# ML estimates

When Zr2As3 in I4/mmm is calculated with ML-r²SCAN, the elastic stiffness C13 is 63 GPa.

When BiAsO₃ in Pnma, no. 62 is calculated with ML-r2SCAN+rVV10 and r2SCAN, the vibrational frequency with the highest IR intensity is 399 cm-1.